Approximate values from a learned model for real and hypothetical materials (not first-principles results):

Compound  Space group  System  Theory  Remark  Result
Sc$_2$SeTe$_2$  P3$_1$12  fluorine replacing tellurium  ML-r2SCAN+rVV10 with HSE06 band edges  further charges may be stable  (+1/0) thermodynamic transition level above the valence band edge 0.79 eV
NNb$_4$P$_3$  Pm  -  ML-r2SCAN  -  intraband plasma energy at the r2SCAN level 2.67 eV
AsCsO$_3$  P2$_1$/c  -  ML-r2SCAN  -  E$_{form}$ -1.65 eV/atom
Mn2V6HgO19  P-31m  at 300 K  ML-r2SCAN+U  -  lattice thermal conductivity κ$_l$ in the absence of isotopic disorder 1.73 W/m·K
R-3m As(0001) on P42/mnm TiO2(100)  -  -  ML-r2SCAN+rVV10  this method failed a lab check  work of separation per unit area 0.26 J m⁻²
Ge$_7$O$_{16}$Si(001)  Pmmm  from the bulk band edges  ML-r2SCAN  -  valence band maximum below the vacuum level 8.02 eV
KTa$_x$Sb$_{1-x}$O$_3$ (x = 0.5)–PbZr$_x$Ti$_{1-x}$O$_3$ (x = 0.25) heterointerface, (001) orientation, at the in-plane lattice constant of YScO$_3$  -  -  an ML model of a dielectric-dependent hybrid+SOC  this method failed a lab check  hole barrier from the first layer into the second layer -1.53 eV
Cl$_2$Co$_4$MgO$_{12}$Te$_4$(010)  C2/c  from the bulk band edges  ML-HSE06  -  valence band maximum below the vacuum level 6.91 eV
interface between AuGa and Si(111)  -  -  ML-r2SCAN with HSE06 band edges  this method failed a lab check  E$_c$ − E$_F$ at the interface 0.74 eV
ZrNCl monolayer in contact with Sn(100)  -  -  ML-r2SCAN+rVV10 with HSE06 band edges  this method failed a lab check  E$_c$ − E$_F$ at the interface 0.19 eV
GaIr(101)  P4/mmm  -  ML-RPBE  -  RPBE ΔE$_{ads}$(*C) 2.80 eV
Cr$_7$O$_{10}$Se$_3$  R32  -  ML-HSE06  -  ion-clamped dielectric constant 7.01
Ga$_{51}$Ta$_2$Ti$_4$  R$\bar{3}$m  -  ML-r2SCAN  -  intraband plasma energy at the r2SCAN level 3.33 eV
In$_2$PPtS$_2$(105)  I$\bar{4}$m2  -  ML-r2SCAN  -  electron work function 4.83 eV
Hf$_9$Ni$_{14}$Zn$_3$  R$\bar{3}$  neutral nickel vacancy, Ni-rich  ML-r2SCAN  -  formation energy E$_f$ 1.23 eV
Bi$_4$Sb  C2/m  -  ML-r2SCAN  -  E$_{form}$ 0.06 eV/atom
La2Ni3 on Si(110)  -  -  ML-r2SCAN  -  areal energy density of the interface -1.25 J m⁻²
CdO$_6$SrY$_2$(100)  P2$_1$/c  from the bulk band edges  ML-r2SCAN  -  valence band maximum below the vacuum level 4.71 eV
C$_3$In$_3$Sc  P6$_3$/mmc  indium-on-carbon antisite defect  ML-HSE06  further charges may be stable  (0/-1) thermodynamic transition level above the valence band edge 0.46 eV
crystalline Re$_3$Zn electrode on a-ZrO$_2$  -  -  ML-r2SCAN  a learned potential made the glass  unrelaxed work of adhesion 2.01 J m⁻²
YThGe2  Cmcm  (010) surface  ML-RPBE  -  RPBE ΔE$_{ads}$(*N) -0.79 eV
Cu$_2$GePt  Fm$\bar{3}$m  -  ML-r2SCAN  -  shear modulus G 21.8 GPa
Mg2HgTe3  Cmc21  -  ML-r2SCAN+rVV10  -  shear modulus G 12.6 GPa
Cu host with Br solute at T = 500 K  -  -  ML-r2SCAN  -  segregation free energy at grain boundaries (ΔF$_{seg}$) -1.15 eV
Ba$_3$Co$_8$GaGe$_7$KSr(001)  P4/nmm  -  ML-r2SCAN+rVV10  -  electron work function 2.29 eV
P$_2$Se$_5$TeTi  Cc  -  ML-r2SCANh  -  E$_{form}$ -0.47 eV/atom
Ag$_5$Br$_2$Cl$_{14}$CsMg$_5$  I4mm  -  ML-evGW0  -  predicted VBM–CBM gap 4.94 eV
Au$_3$F$_{15}$Hg$_2$Zn  C2/c  -  ML-r2SCAN  -  average linear thermal expansion coefficient at 300 K 18.4 ppm/°C
interface between TaRh$_3$ and BeTe(110)  -  -  ML-r2SCAN  -  areal energy density of the interface 1.01 J m⁻²
Ca$_2$H$_{12}$Ra$_3$Sr  C2  -  ML-r2SCAN  -  high-frequency dielectric constant ε$_∞$ (r2SCAN) 3.89
R-3m KHoS2(10-14) on P3221 SiO2(01-11)  -  -  ML-r2SCAN+rVV10 with HSE06 band edges  4f levels left out  hole barrier from the film into the substrate 2.89 eV
amorphous Ni57C22B21  -  -  ML-r2SCAN  a learned potential made the glass  formation energy E$_f$ 0.11 eV/atom